Formula; Symmetry; Functional; Remark; Result
Sr3V2ZnMoO12; P2_1, No. 4; ML-r2SCAN+U and HSE06; -; optical dielectric constant 3.43
Ba2LaRh9; R-3m; ML-r2SCAN meta-GGA; -; modulus of rigidity 36.4 GPa
Hf3TiN2Sb2; P3m1; ML-r2SCAN meta-GGA; -; modulus of rigidity 59 GPa
cubic Nb3Pt(100)/orthorhombic BaB2Se6(001); -; ML-r2SCAN+rVV10 with HSE06 band edges; this method failed a lab check; electron Schottky barrier 1.21 eV
Ba8RhPd3; C222; ML-r2SCAN meta-GGA; -; unscreened plasma frequency 1.92 eV
Ge8Hf2O15; C2/c, No. 15; ML-r2SCAN meta-GGA; -; bulk elastic modulus 65 GPa
interface of AgNbO3 with KTaxNb1−xO3 (x = 0.25), strained to SrTiO3 (001); -; an ML model of a dielectric-dependent hybrid with spin–orbit coupling; this method failed a lab check; electron barrier from AgNbO3 into KTa0.25Nb0.75O3 0.02 eV
cubic HfN(100) on cubic GaAs(110), fit 3; -; ML-r2SCAN+rVV10; this method failed a lab check; work of separation per unit area 1.52 J m-2